* B in Ti at 900 K: ML-r2SCAN meta-GGA Gibbs energy of GB segregation -0.33 eV
* Si dissolved in Co (hcp) at 700 K: ML-r2SCAN meta-GGA Gibbs energy of GB segregation -0.25 eV